Machine-learning estimates, not calculations

Compound; Space group; Case; Functional; Remark; Result
α-quartz SiO2; -; Te on O's site next to Y on Si's site; surrogate HSE06; shallow levels aren't counted; depth of the 0/-1 level below the CBM 3.86 eV
HfZrO4; Pc; Sc atom occupying a Hf site beside a Ge_Hf substitution, an ordered alloy; surrogate HSE06; shallow levels aren't counted; 0/-1 transition level relative to the CBM (downward) 4.66 eV
3C-SiC; F-43m; Al_Si-K_Si complex; ML-estimated HSE06; shallow levels aren't counted; CBM-referenced depth of ε(-1/-2) 0.94 eV
θ-Al2O3; -; In on the Al site paired with a N interstitial; surrogate HSE06; shallow levels aren't counted; charge transition level (+2/+1) below the conduction band minimum 5.74 eV
monoclinic HfO2; -; Y_Hf-O_i pair; surrogate HSE06; shallow levels aren't counted; transition level below conduction band (+2/+1) 5.45 eV
m-ZrO2; -; Hf_Zr-In_Zr complex; ML-HSE06; shallow levels aren't counted; +1/0 level below the conduction band minimum 4.8 eV